At the ML-r²SCAN level, a W$_{3}$Ru/amorphous Al$_{2}$O$_{3}$ stack, interfacial oxygen 4.5 nm⁻² (remark: a learned potential made the glass) shows a W$_{sep}$ (unrelaxed) of 2.2 J/m^2.
According to ML-r²SCAN, a crystalline AgNi/amorphous HfSiO$_{4}$ stack (remark: a learned potential made the glass) has a W$_{sep}$ (unrelaxed) of 0.6 J/m^2.
At the ML-r²SCAN level, a Ta$_{3}$Ni/amorphous HfSiO$_{4}$ stack (remark: a learned potential made the glass) shows a W$_{sep}$ (unrelaxed) of 2.1 J/m^2.
At the ML-r²SCAN level, crystalline HfNbC2 on amorphous HfO2 (remark: a learned potential made the glass) shows a W$_{sep}$ (unrelaxed) of 1.9 J/m^2.
According to ML-r²SCAN, a FeNi/amorphous HfO$_{2}$ stack (remark: a learned potential made the glass) has a W$_{sep}$ (unrelaxed) of 2.0 J/m^2.
According to ML-r²SCAN, a Ni$_{3}$Sc/amorphous SiO$_{2}$ stack (remark: a learned potential made the glass) has a W$_{sep}$ (unrelaxed) of 1.8 J/m^2.
According to ML-r²SCAN, a BiLa/amorphous HfO$_{2}$ stack (remark: a learned potential made the glass) has a W$_{sep}$ (unrelaxed) of 2.1 J/m^2.
According to ML-r²SCAN, crystalline Ir3Sc on amorphous ZrO2 with 4.5 O/nm² between them (remark: a learned potential made the glass) has a W$_{sep}$ (unrelaxed) of 4.0 J/m^2.
According to ML-r²SCAN, a crystalline MoNi/amorphous Al$_{2}$O$_{3}$ stack (remark: a learned potential made the glass) has a W$_{sep}$ (unrelaxed) of 2.3 J/m^2.
According to ML-r²SCAN, a crystalline W$_{3}$Ta/amorphous HfSiO$_{4}$ stack, interfacial oxygen 7 nm⁻² (remark: a learned potential made the glass) has a W$_{sep}$ (unrelaxed) of 1.4 J/m^2.
At the ML-r²SCAN level, a SrTa/amorphous HfO$_{2}$ stack (remark: a learned potential made the glass) shows a W$_{sep}$ (unrelaxed) of 2.6 J/m^2.
At the ML-r²SCAN level, crystalline NbYC2 on amorphous Al2O3 (remark: a learned potential made the glass) shows a W$_{sep}$ (unrelaxed) of 2.6 J/m^2.
According to ML-r²SCAN, a largely disordered Pb$_{3}$Ni/amorphous HfSiO$_{4}$ stack (remark: a learned potential made the glass) has a W$_{sep}$ (unrelaxed) of 0.2 J/m^2.
According to ML-r²SCAN, a V$_{3}$Tc/amorphous Al$_{2}$O$_{3}$ stack (remark: a learned potential made the glass) has a W$_{sep}$ (unrelaxed) of 2.8 J/m^2.
According to ML-r²SCAN, a Co$_{3}$Zr/amorphous HfO$_{2}$ stack (remark: a learned potential made the glass) has a W$_{sep}$ (unrelaxed) of 3.0 J/m^2.
At the ML-r²SCAN level, crystalline W3Ir on amorphous HfSiO4 (remark: a learned potential made the glass) shows a W$_{sep}$ (unrelaxed) of 1.9 J/m^2.
According to ML-r²SCAN, CuNi on amorphous HfO2 (remark: a learned potential made the glass) has a W$_{sep}$ (unrelaxed) of 1.6 J/m^2.
At the ML-r²SCAN level, a Cd/amorphous ZrO$_{2}$ stack (remark: a learned potential made the glass) shows a W$_{sep}$ (unrelaxed) of 0.4 J/m^2.
At the ML-r²SCAN level, a crystalline W$_{3}$Mo/amorphous ZrO$_{2}$ stack, interfacial oxygen 2 nm⁻² (remark: a learned potential made the glass) shows a W$_{sep}$ (unrelaxed) of 3.2 J/m^2.
According to ML-r²SCAN, a crystalline MoBeN$_{2}$/amorphous HfO$_{2}$ stack, interfacial oxygen 7 nm⁻² (remark: a learned potential made the glass) has a W$_{sep}$ (unrelaxed) of 4.0 J/m^2.
At the ML-r²SCAN level, an AuRe/amorphous HfO$_{2}$ stack (remark: a learned potential made the glass) shows a W$_{sep}$ (unrelaxed) of 0.6 J/m^2.
At the ML-r²SCAN level, a crystalline AgPt/amorphous ZrO$_{2}$ stack (remark: a learned potential made the glass) shows a W$_{sep}$ (unrelaxed) of 0.9 J/m^2.
According to ML-r²SCAN, a crystalline Al$_{3}$Ta/amorphous HfO$_{2}$ stack, interfacial oxygen 7 nm⁻² (remark: a learned potential made the glass) has a W$_{sep}$ (unrelaxed) of 2.7 J/m^2.
According to ML-r²SCAN, a WNb/amorphous Al$_{2}$O$_{3}$ stack (remark: a learned potential made the glass) has a W$_{sep}$ (unrelaxed) of 2.7 J/m^2.